ML-r2SCAN gives Ta$_{0.56}$Ni$_{0.3}$As$_{0.14}$ metallic glass (remark: a learned potential made the glass) a static dielectric constant of 18.7.
ML-r2SCAN predicts that a-La$_{0.67}$Mg$_{0.33}$O$_{1.34}$ (remark: a learned potential made the glass) has a static dielectric constant of 22.9.